| Crystal | Symmetry | System | Functional | Remark | Result |
|---|---|---|---|---|---|
| crystalline W3TaN4 on amorphous HfSiO4 with 4.5 O/nm² between them | - | - | ML-DFT (r2SCAN) | a learned potential made the glass | work of adhesion W$_{ad}$ for rigid separation 2.6 J/m² |
| Mg$_{4}$Si$_{9}$Ag$_{24}$Ge$_{8}$P$_{3}$ | C2/m | - | ML-DFT (r2SCAN) | - | plasma energy ħω_p 3.1 eV |
| CsCa$_{26}$AuSe$_{26}$(100) surface | Fm-3m | - | ML-DFT (r2SCAN) | - | ionisation energy 4.6 eV |
| Ca$_{8}$MgBe$_{3}$As$_{4}$Te$_{6}$ | Pm | neutral vacancy on the arsenic sublattice (VAs), under arsenic-rich conditions | ML-r²SCAN+rVV10 | - | energy of formation 3.6 eV |